Neural-network predictions for known or invented materials

1. BiAlTe3 in R3m: ML-r2SCAN+rVV10 (remark: without LO-TO splitting) ω_max(Γ) 306 cm^-1
2. non-crystalline Al29Hf9.8Sc5.8O22.7N32.7: ML-r2SCAN+rVV10 (remark: a learned potential made the glass) formation energy relative to the pure elements -2.2 eV atom⁻¹
3. La2CoRh3B4 in P-4m2: ML-DFT (r2SCAN) ω_p 3.2 eV
4. RbLiUSe3 in Cmcm, Ta on U's site: ML-hybrid DFT (HSE06) (remark: further charges may be stable) (+/0) thermodynamic transition level above the valence band edge 1.1 eV
5. P-1 Ca2V2O7(101) on Fd-3m Si(100), fit 4: ML-r2SCAN+rVV10 with HSE06 band edges valence-band offset (Ca2V2O7 minus Si) -3.5 eV
6. MgAlCN3 in P-1: ML-r2SCAN and r2SCAN+rVV10 static k value 8
7. PaF3Si2 in P6/mmm: ML-DFT (r2SCAN) predicted bandgap 0.0 eV
8. VCoRu2 in Cmcm, (110) surface plane: ML-DFT (r2SCAN) workfunction 4.5 eV
9. non-crystalline Zr18.8Ta7.9Al6.3O66.9: ML-DFT (r2SCAN) (remark: a learned potential made the glass) low-frequency dielectric constant 20
10. Fe2SiGe2Bi2O12 in C2/m, temperature: 300: ML-DFT (r2SCAN) isotope-pure κ_ph at T = 300 K, averaged over directions (BTE, r2SCAN) 3 W/m·K
11. Ba8VPd5 in I-4, Pd–V exchange defect, charge: 0: ML-DFT (r2SCAN) close anti-site pair energy 0.5 eV
12. GaSb/In0.4375Al0.5Ga0.0625As0.6875P0.3125 on InP(001): ML-HSE06 + SOC (remark: this method failed a lab check) conduction-band offset (In0.4375Al0.5Ga0.0625As0.6875P0.3125 minus GaSb) -0.2 eV